Output of a DFT surrogate for real and hypothetical materials.

V3SnSb2 [Cmcm], (010) surface | an ML model of the study of adsorption in HSE06 (starting from r2SCAN's structures) | E_ads(H) from HSE06 -0.8 eV
tetragonal YPO4 [I4_1/amd, no. 141], (100) surface | an ML model of the study of adsorption in HSE06+D4 (starting from r2SCAN's structures) | E_ads of OH (HSE06+D4) 2.2 eV
Mg(OH)Br [P-3m1], (10-10) surface | ML-RPBE | CH3 adsorption energy using the revised PBE functional of Hammer, Hansen and Nørskov 1.9 eV
orthorhombic La2AgBRhAu2 [Immm, no. 71], (010) surface | an ML model of the study of adsorption in HSE06 (starting from r2SCAN's structures) | E_ads(Cl) from HSE06 -2.1 eV
Co3InC [Pm-3m], (110) surface | ML-RPBE | CO adsorption energy using the revised PBE functional of Hammer, Hansen and Nørskov -1.8 eV
Ag3SbAs2Se6 [Imm2], (100) surface | ML-RPBE | DFT (RPBE) adsorption energy for O* 1.4 eV
orthorhombic RbCuZrSe2S [Cmcm, no. 63], (100) surface | an ML model of the study of adsorption in HSE06+D4 (starting from r2SCAN's structures) | HSE06+D4 adsorption energy of chlorine -0.7 eV
rhombohedral Ti4BiSb3 [R-3m, no. 166], (01-18) surface | ML-RPBE | DFT (RPBE) adsorption energy for H* -0.6 eV
rhombohedral TbNbC2 [R-3m, no. 166], (10-14) surface | ML-r²SCAN | fluorine adsorption energy calculated with the r²SCAN functional -1.3 eV
Hf10Sc4Nb3Mo3C20 [Fm-3m], (111) surface | ML-r²SCAN | fluorine adsorption energy calculated with the r²SCAN functional -2.6 eV
Sc5Se6S2 [P4332], (100) surface | ML-RPBE | DFT (RPBE) adsorption energy for O* 0.6 eV
Sc4TeSeS2 [Fdd2], (111) surface | an ML model of the study of adsorption in HSE06+D4 (starting from r2SCAN's structures) | E_ads of CO (HSE06+D4) -1.9 eV